# Output of a DFT surrogate for real and hypothetical materials (not simulated directly)

ML-r2SCAN+rVV10 gives Cu3 Se1 Te2 in No. 44 a mean phonon frequency of 132 cm-1.
ML-DFT (r2SCAN) predicts that Dy2OSe2 in Pnma has a mean phonon frequency of 185 cm-1.
ML-DFT (r2SCAN) gives Mo1 O6 Sb1 Sc1 in No. 2 a mean phonon frequency of 371 cm-1.
ML-r2SCAN+rVV10 gives Br6 Cs5 Tl1 in No. 12 a mean phonon frequency of 65 cm-1.
ML-r2SCAN+rVV10 gives Br1 Ni3 Sb1 Se4 in No. 186 a mean phonon frequency of 152 cm-1.
ML-DFT (r2SCAN) predicts that Cs3 O3 S1 V1 in No. 11 has a mean phonon frequency of 236 cm-1.
ML-r2SCAN+rVV10 predicts that Se4 Si1 Tl4 in No. 9 has a mean phonon frequency of 113 cm-1.
ML-DFT (r2SCAN) predicts that ScFeN2 in P3121 has a mean phonon frequency of 371 cm-1.
ML-DFT (r2SCAN) predicts that As4 Zr5 in No. 51 has a mean phonon frequency of 168 cm-1.
ML-DFT (r2SCAN) gives Ge1 Ir1 Nb1 O8 Ru1 in No. 109 a mean phonon frequency of 406 cm-1.
ML-DFT (r2SCAN) predicts that C1 Np1 in No. 166 has a mean phonon frequency of 244 cm-1.
ML-DFT (r2SCAN) gives Cd4 Fe6 O12 Se1 in No. 217 a mean phonon frequency of 319 cm-1.
ML-r2SCAN+U+rVV10 gives Br5 Cr1 Cs3 in No. 140 a mean phonon frequency of 85 cm-1.
ML-DFT (r2SCAN) predicts that Ga1 Mn3 Ni4 in No. 47 has a mean phonon frequency of 196 cm-1.
ML-r2SCAN+rVV10 gives K2 Se4 Tl1 V1 in No. 121 a mean phonon frequency of 126 cm-1.
ML-DFT (r2SCAN) gives Sc2GeO5 in C2/c a mean phonon frequency of 394 cm-1.
ML-r2SCAN+rVV10 predicts that Mg5 O3 S1 Se1 in No. 156 has a mean phonon frequency of 310 cm-1.
ML-DFT (r2SCAN) predicts that Ba2 Bi1 O5 Rb1 in No. 71 has a mean phonon frequency of 230 cm-1.
ML-DFT (r2SCAN) gives F8 H1 Na2 Ti1 Y1 in No. 12 a mean phonon frequency of 341 cm-1.
ML-DFT (r2SCAN) predicts that Cu1 F2 Hg2 O2 in No. 148 has a mean phonon frequency of 239 cm-1.
ML-DFT (r2SCAN) gives AuSiNS in Pc a mean phonon frequency of 371 cm-1.
ML-DFT (r2SCAN) predicts that Ba1 Bi6 Ir2 in No. 162 has a mean phonon frequency of 87 cm-1.
ML-DFT (r2SCAN) gives Al1 Cr4 Ni1 O8 in No. 216 a mean phonon frequency of 422 cm-1.
ML-DFT (r2SCAN) predicts that Ba2 Ni2 Zn1 in No. 71 has a mean phonon frequency of 99 cm-1.
ML-r2SCAN+rVV10 predicts that Bi6 Mn2 Nd5 S8 Te1 in No. 187 has a mean phonon frequency of 139 cm-1.
ML-r2SCAN+U predicts that Ba1 Bi6 O16 Ra1 in No. 52 has a mean phonon frequency of 293 cm-1.
ML-DFT (r2SCAN) gives Bi1 Li1 Rh1 Sc1 in No. 216 a mean phonon frequency of 181 cm-1.
ML-r2SCAN+U gives Li1 O4 V1 Zr1 in No. 74 a mean phonon frequency of 370 cm-1.
ML-DFT (r2SCAN) gives Sr6LiSn9Ir4 in P2 a mean phonon frequency of 116 cm-1.
ML-DFT (r2SCAN) predicts that Li6MgF8 in Fm-3m has a mean phonon frequency of 324 cm-1.
ML-DFT (r2SCAN) predicts that Al5 Fe1 Rh6 in No. 65 has a mean phonon frequency of 230 cm-1.
ML-DFT (r2SCAN) predicts that Ca1 O5 Zn4 in No. 82 has a mean phonon frequency of 309 cm-1.